Approximate values from a learned model

When Ti2NiPtSi2 in P-6m2 is calculated with ML-r²SCAN, the Debye temperature is 454 K.
We ran ML-r²SCAN on Y4Cu3Ag10 in P1 and found that its elastic constant (C11) is 127 GPa.
We ran ML-r2SCAN+rVV10 on Ag5In2Te4 in P-3m1 and found that its interband ε2 (2 eV) is 14.0.
When VGa2Co6Pd2 in R3m is calculated with ML-r²SCAN, the sunlight absorbed by an opaque piece is 36.1 %.
When NiCuGe2 in P-42m is calculated with ML-r²SCAN, the density is 7.78 g/cm³.
We ran ML-r²SCAN on RbY2Ag3Te5 in Cmcm and found that its density is 6.02 g/cm³.
We ran ML-r²SCAN on Y2CuIr3 in R-3m and found that its interband ε2 (0.5 eV) is 76.
We ran ML-r2SCAN+rVV10 on Sr2SnBON in P4/nmm and found that its cohesive energy is 5.22 eV/atom.
When Ag2Ba2TeO6 in C2/m is calculated with ML-r²SCAN, the r2SCAN gap without the coupling is 1.62 eV.
We ran ML-r²SCAN on Ta2AgAl3 in Fmmm and found that its width of hyperbolic range is 0.000 eV.
We ran ML-r²SCAN on La8In2Al in C2/m and found that its reflectance (633 nm) is 64.2 %.
We ran ML-r2SCAN+rVV10 on Ca2La6Mg4CoRh3 in Cmmm and found that its permittivity at 633 nm (ε2) is 14.5.